Surrogate-model predictions (not first-principles results):

We ran ML-HSEsol on AgGaTeS in I212121 and found that its static dielectric constant κ is 10.1.
We ran ML-r²SCANh on layered perovskite Pr2Ti2O7 and found that its static dielectric constant κ is 45.9.
We ran ML-DFT-r2SCAN on MgBeAl3BO8 in Pmn21 and found that its static dielectric constant κ is 8.6.
When Cs7Tl2SnSb5 in P-1 is calculated with ML-r²SCAN+rVV10 and HSE06, the static dielectric constant κ is 11.7.
We ran ML-DFT-r2SCAN on Sr3Yb4Mg3Ti4O20 in P1 and found that its static dielectric constant κ is 31.4.
When BaSr2CaSi6O16 in P21/c is calculated with ML-DFT-r2SCAN, the static dielectric constant κ is 8.0.
When Sc2Al2Se5 in C2/c is calculated with ML-DFT-r2SCAN, the static dielectric constant κ is 13.7.
We ran ML-r²SCAN and r²SCAN+rVV10 on NiSiS3 in C2/m and found that its static dielectric constant κ is 7.3.
We ran ML-r²SCAN+U on Sn2VO5 in C2/c and found that its static dielectric constant κ is 14.5.
We ran ML-r²SCAN+rVV10 and HSE06 on EuICl in Pnma and found that its static dielectric constant κ is 9.6.
When C9H13N3O5 in Fm-3m is calculated with ML-DFT-r2SCAN, the static dielectric constant κ is 3.94.
We ran ML-r²SCAN and HSE06 on Sr2CuSi2O7 in C2/c and found that its static dielectric constant κ is 8.1.